Surrogate-model predictions for known or invented materials (not first-principles results).

ML-r²SCAN+D3 predicts that amorphous Ge7As13Ga25Te55 (remark: a learned potential made the glass) has a formation energy of -0.13 eV/atom.

ML-r2SCAN meta-GGA gives amorphous Si36Sr36Al28 oxide (remark: a learned potential made the glass) a formation energy of -3.17 eV/atom.

ML-r2SCAN meta-GGA gives amorphous Sr42Si42Al16 oxide (remark: a learned potential made the glass) a formation energy of -3.17 eV/atom.

ML-r2SCAN meta-GGA predicts that amorphous Si55La45 oxide (remark: a learned potential made the glass) has a formation energy of -3.32 eV/atom.

ML-r2SCAN meta-GGA predicts that glassy Si23.9Ti5.1Sc5.1O65.8 (remark: a learned potential made the glass) has a formation energy of -3.03 eV/atom.

ML-r2SCAN meta-GGA gives amorphous Si62Sc20Sr18 oxynitride with 9% N (remark: a learned potential made the glass) a formation energy of -2.98 eV/atom.

ML-r2SCAN meta-GGA predicts that amorphous Sb87Sr13 oxide (remark: a learned potential made the glass) has a formation energy of -1.94 eV/atom.

ML-r²SCAN+D3 predicts that amorphous As32S43Se25 (remark: a learned potential made the glass) has a formation energy of -0.02 eV/atom.

ML-r²SCAN+D3 predicts that glassy germanium-arsenic-tellurium-selenium (36 at.% Ge, 12 at.% As, 18 at.% Te and 34 at.% Se) (remark: a learned potential made the glass) has a formation energy of -0.04 eV/atom.

ML-r²SCAN+D3 predicts that glassy silicon-tellurium-selenium (22 at.% Si, 50 at.% Te and 28 at.% Se) (remark: a learned potential made the glass) has a formation energy of -0.09 eV/atom.

ML-r2SCAN meta-GGA predicts that glassy Sr19.3Si11.6Mg9.4Ti2.6O57.1 (remark: a learned potential made the glass) has a formation energy of -3.14 eV/atom.

ML-r2SCAN meta-GGA gives amorphous Al61Sr25Ge14 oxide (remark: a learned potential made the glass) a formation energy of -3.03 eV/atom.

ML-r2SCAN meta-GGA predicts that amorphous Si58Al38La4 oxide (remark: a learned potential made the glass) has a formation energy of -3.01 eV/atom.

ML-r2SCAN meta-GGA gives amorphous Se41Al29Y19Ta11 oxide (remark: a learned potential made the glass) a formation energy of -2.54 eV/atom.

ML-r2SCAN meta-GGA predicts that glassy Si22.5Al14.4O56.2N6.9 (remark: a learned potential made the glass) has a formation energy of -2.73 eV/atom.

ML-r2SCAN meta-GGA predicts that glassy Si24La7.3Ti2.1Sc1.4O65.2 (remark: a learned potential made the glass) has a formation energy of -3.13 eV/atom.